Surrogate-model predictions

ML-r2SCAN+rVV10 run on Pnnm NiSb2(110) on Amm2 BaTiO3(100) (remark: this method failed a lab check: work of separation) finished: work of separation = 0.92 J/m^2
ML-r2SCAN+rVV10 run on orthorhombic AgCuS(001) deposited on rhombohedral BiI3(0001) finished: work of separation = 0.3 J/m^2
ML-r2SCAN+rVV10 run on MgCu2-type NdPt2(111) deposited on B1 HoS(100) finished: work of separation = 1.92 J/m^2
ML-r2SCAN+rVV10 run on Fm-3m HfC(100) on P63/mmc C(0001) finished: work of separation = 0.48 J/m^2
ML-r2SCAN+rVV10 run on P6222 TaGe2(10-10) on Im-3m Ta(100) finished: work of separation = 4.12 J/m^2
ML-r2SCAN+rVV10 run on hexagonal Zr(10-10) deposited on CuAu-I-type MnPt(001) finished: work of separation = 4.1 J/m^2
ML-r2SCAN+rVV10 run on I4/mcm Pt3Ge(101) on P63/mmc La(0001) finished: work of separation = 3.81 J/m^2
ML-r2SCAN+rVV10 run on cubic SrPd2(110) deposited on cubic TaN(100) finished: work of separation = 1.91 J/m^2
ML-r2SCAN+rVV10 run on cubic Cu3Au(100) deposited on cubic SnTe(111) (remark: this method failed a lab check: work of separation) finished: work of separation = 1.38 J/m^2
ML-r2SCAN+rVV10 run on cubic Nb3Pt(111) deposited on CuAu-type NbIr(101) finished: work of separation = 4.5 J/m^2
ML-r2SCAN+rVV10 run on R-3m MgAl2Se4(0001) on P-3m1 HfSe2(0001) finished: work of separation = 0.27 J/m^2
ML-r2SCAN+rVV10 run on TiSi2(001) [Cmcm] deposited on hexagonal WC(10-10) finished: work of separation = 3.85 J/m^2
ML-r2SCAN+rVV10 run on tetragonal CrO2(110) deposited on trigonal CaMg2N2(10-11) (remark: this method failed a lab check: work of separation) finished: work of separation = 1.55 J/m^2
ML-r2SCAN+rVV10 run on Cu3Au-type HfIr3(111) deposited on hexagonal Ti2InN(0001) finished: work of separation = 5.82 J/m^2
ML-r2SCAN+rVV10 run on hexagonal MnBi(10-10) deposited on cubic FeRh(111) finished: work of separation = 2.37 J/m^2
ML-r2SCAN+rVV10 run on P63/mmc Re(0001) on P63/mmc InSe(0001) (remark: this method failed a lab check: work of separation) finished: work of separation = 0.99 J/m^2
ML-r2SCAN+rVV10 run on rhombohedral RbDyO2(0001) deposited on K2NiF4-type Ba2ZrS4(001) finished: work of separation = 0.29 J/m^2
ML-r2SCAN+rVV10 run on tetragonal TiSb2(101) deposited on tetragonal CoPt(101) finished: work of separation = 2.65 J/m^2
ML-r2SCAN+rVV10 run on hexagonal Ti2GaC(0001) deposited on cubic PbS(111) (remark: this method failed a lab check: work of separation) finished: work of separation = 3.64 J/m^2
ML-r2SCAN+rVV10 run on Al(001) on Ta2C(01−11) (anti-CdI2 structure) (remark: this method has passed no lab check, and failed one on pairs that react) finished: work of separation = 3.08 J/m^2
ML-r2SCAN+rVV10 run on tetragonal BiOCl(001) deposited on trigonal La2O2S(01-11) finished: work of separation = 0.44 J/m^2
ML-r2SCAN+rVV10 run on pyrite CuS2(100) deposited on hexagonal CuAlO2(10-10) (remark: this method failed a lab check: work of separation) finished: work of separation = 0.39 J/m^2
ML-r2SCAN+rVV10 run on P4/nmm TaMoN(001) on Fm-3m DyH2(110) finished: work of separation = 1.64 J/m^2
ML-r2SCAN+rVV10 run on face-centered cubic Au(100) deposited on tetragonal KN3(001) (remark: this method failed a lab check: work of separation) finished: work of separation = 0.41 J/m^2